Estimates, from a fitted model

# ML-estimated lattice constant c [angstroms]; ML-estimated atomic volume [Å^3]
CdAl$_{0.75}$B$_{2.25}$ (P6$_3$/mmc), 9.23, 11.3
SrAs4 (I4/m), 8.20, 26
CsSbSn (P63mc), 13.47, 41
CdCr$_2$Te$_4$ (I$\bar{4}$), 11.12, 28
Cs$_2$HBiBr$_6$ (R$\bar{3}$m), 17.77, 35
Bi$_2$Sm$_7$F$_{12}$ (P$\bar{6}$), 7.78, 17.4
TiRb$_2$F$_6$ (P$\bar{3}$m1), 5.20, 16.3
Mn$_{29}$Ce$_3$Si$_4$B$_{10}$ (P4/nmm), 6.12, 11.8
ZnSn$_2$S$_2$O$_6$F$_6$ (R$\bar{3}$), 21.49, 14.2
FeZr$_2$Ca$_5$B$_2$ (P4/mbm), 9.61, 26
Mg$_2$BaAs$_2$ (P$\bar{3}$m1), 7.42, 27
CoEuBaO$_4$ (I4/mmm), 10.94, 14.1
Al$_7$Y$_{10}$I (P$\bar{3}$1m), 8.59, 26
NiMnBaAs$_2$ (I4/mmm), 13.54, 21
Cu$_3$Ba$_2$As$_2$O$_2$ (I4/mmm), 17.05, 18.4
Fe$_4$Y (P4/mbm), 5.20, 15.1
RuLiBa$_3$O$_6$ (R$\bar{3}$c), 12.94, 15.3
NaCs$_5$S$_4$Cl$_2$O$_{12}$ (P4/mnc), 8.78, 21
SmFe0.8Ru0.2AsO0.89F0.11 (No. 129), 9.70, 16.7
CaHF (P4/nmm), 5.97, 13.3
Sn$_2$Cu$_2$Nd (P4/nmm), 10.73, 20
Cr$_3$SbN (P$\bar{4}$2$_1$m), 6.55, 12.9
RhClO (R$\bar{3}$m), 15.35, 16.0
Nb8Ru (I4/mmm), 5.22, 17.4